Calculated results with some random noise added

crystal & case & theory & position of the 0/-1 level above the VBM [eV] \\
\hline
polar orthorhombic HfO2 & tantalum replacing a hafnium atom paired with zirconium in place of one hafnium atom & approximate HSE06 & 5.12 \\